Estimated by a model fitted to DFT

gallium nitride, hafnium-titanium pair (Hf_Ga–Ti_Ga) by estimated DFT-HSE06 => pairing energy ((Hf_Ga-Ti_Ga)⁺ from Hf_Ga⁺ + Ti_Ga⁰, energy cost of separating the pair) 0.18 eV
C [Fd-3m], B on C's site next to interstitial H by ML-predicted DFT-HSE06 => pairing energy ((B_C-Hᵢ)⁻ from B_C⁻ + Hᵢ⁰, energy cost of separating the pair) -0.21 eV
h-boron nitride [P6₃/mmc], aluminum-fluorine pair (Al_B–F_N) by ML-estimated DFT-HSE06 => pairing energy ((Al_B-F_N)⁰ from Al_B⁰ + F_N⁰, energy cost of separating the pair) 2.58 eV
indium phosphide, carbon-fluorine pair (C_P–F_P) by ML-predicted DFT-HSE06 => pairing energy ((C_P-F_P)⁺ from C_P⁻ + F_P²⁺, energy cost of separating the pair) 0.71 eV
alpha-Al2O3 [R-3c], N on O's site next to interstitial F by estimated DFT-HSE06 => pairing energy (neutral defects, energy cost of separating the pair) 1.53 eV
monoclinic hafnium oxide, selenium-tin pair (Se_O–Sn_Hf) by estimated DFT-HSE06 => pairing energy (Fermi level at the host's own trapped hole's level, energy cost of separating the pair) -0.08 eV
4H-silicon carbide [P6₃mc], oxygen-scandium pair (O_C–Sc_Si) by surrogate DFT-HSE06 => pairing energy (neutral defects, energy cost of separating the pair) 3.86 eV
beta-Si3N4 [P63/m], Ga on Si's site next to Hf on Si's site by ML-DFT-HSE06 => pairing energy ((Ga_Si-Hf_Si)⁰ from Ga_Si⁰ + Hf_Si⁰, energy cost of separating the pair) 0.08 eV
bixbyite In2O3 [Ia-3], Mo on In's site next to Ti on In's site by ML-DFT-HSE06 => pairing energy ((Mo_In-Ti_In)³⁺ from Mo_In²⁺ + Ti_In⁺, energy cost of separating the pair) -0.54 eV
zinc oxide, lithium-nickel pair (Liᵢ–Niᵢ) by ML-predicted DFT-HSE06 => pairing energy ((Liᵢ-Niᵢ)⁺ from Liᵢ⁺ + Niᵢ⁰, energy cost of separating the pair) 0.13 eV
hexagonal La2O3 [P-3m1], interstitial Co next to interstitial Na by estimated DFT-HSE06 => pairing energy (neutral defects, energy cost of separating the pair) 0.74 eV
gallium arsenide, selenium-cobalt pair (Se_As–Coᵢ) by ML-predicted DFT-HSE06 => pairing energy ((Se_As-Coᵢ)⁰ from Se_As⁺ + Coᵢ⁺ + 2 e⁻, energy cost of separating the pair) -0.11 eV
wurtzite AlN [P63mc], Sn on Al's site next to Ta on Al's site by ML-predicted DFT-HSE06 => pairing energy (neutral defects, energy cost of separating the pair) 1.58 eV
zinc selenide, iodine-cobalt pair (I_Se–Coᵢ) by ML-DFT-HSE06 => pairing energy ((I_Se-Coᵢ)⁺ from I_Se⁺ + Coᵢ⁰, energy cost of separating the pair) 0.03 eV
HZO [Pc], beryllium-titanium pair (Be_Zr–Ti_Hf), long-range-ordered alloy by estimated DFT-HSE06 => pairing energy (neutral defects, energy cost of separating the pair) 0.44 eV
gallium phosphide, selenium-tellurium pair (Se_P–Te_P) by ML-estimated DFT-HSE06 => pairing energy (Fermi energy at mid-gap, energy cost of separating the pair) -0.37 eV
zircon-type hafnium silicate, aluminum-boron pair (Al_Si–B_Si) by ML-DFT-HSE06 => pairing energy (neutral defects, energy cost of separating the pair) 1.1 eV
rhombohedral perovskite lanthanum aluminate, carbon-nitrogen pair (C_O–N_O) by ML-predicted DFT-HSE06 => pairing energy (neutral defects, energy cost of separating the pair) 2.06 eV
MgO [Fm-3m], Ge on Mg's site next to interstitial Cu by ML-predicted DFT-HSE06 => pairing energy ((Ge_Mg-Cuᵢ)³⁻ from Ge_Mg²⁻ + Cuᵢ⁻, energy cost of separating the pair) 1.12 eV
low quartz (silica), carbon-sodium pair (C_Si–Na_Si) by surrogate DFT-HSE06 => pairing energy ((C_Si-Na_Si)⁺ from C_Si⁰ + Na_Si⁺, energy cost of separating the pair) 1.79 eV
tetragonal tin monoxide, fluorine-carbon pair (F_O–Cᵢ) by ML-DFT-HSE06 => pairing energy ((F_O-Cᵢ)⁺ from F_O⁺ + Cᵢ⁰, energy cost of separating the pair) 0.29 eV
silicon, gallium on a lattice site next to a vanadium interstitial defect by ML-estimated DFT-HSE06 => pairing energy (Fermi energy at mid-gap, energy cost of separating the pair) 0.97 eV
rutile tin dioxide [P4₂/mnm], potassium-niobium pair (K_Sn–Nb_Sn) by ML-predicted DFT-HSE06 => pairing energy ((K_Sn-Nb_Sn)²⁺ from K_Sn⁺ + Nb_Sn⁺, energy cost of separating the pair) 0.4 eV
tetragonal germanium dioxide, strontium-hydrogen pair (Sr_Ge–Hᵢ) by surrogate DFT-HSE06 => pairing energy ((Sr_Ge-Hᵢ)⁻ from Sr_Ge²⁻ + Hᵢ⁺, energy cost of separating the pair) 1.34 eV